Hg₂GeTe₂Se₂ (space group C2) by ML-HSE06 hybrid DFT → predicted VBM–CBM gap 0.89 eV